1. NaGe$_2$Sb$_3$O$_9$ (P2$_1$): ML-DFT-HSE06 heat of formation -1.51 eV per atom
2. Y$_4$AlSeS$_2$ (P2/m): ML-DFT-r2SCAN heat of formation -1.73 eV per atom
3. C$_{16}$P$_{18}$Cu$_4$Br$_4$N$_6$ (P$\bar{1}$): ML-r2SCAN+rVV10 heat of formation 0.01 eV per atom
4. MgZrNi$_{10}$H (Amm2): ML-DFT-r2SCAN heat of formation -0.15 eV per atom
5. Al3In5 (Cmcm): ML-r2SCAN+rVV10 heat of formation 0.11 eV per atom
6. lutetium oxysulfide (P$\bar{3}$m1): ML-r2SCAN+rVV10 heat of formation -3.54 eV per atom
7. In$_2$RuGe$_2$ (C2/m): ML-DFT-r2SCAN heat of formation -0.05 eV per atom
8. CoPt4Zn3 (I4/mmm): ML-DFT-r2SCAN heat of formation -0.48 eV per atom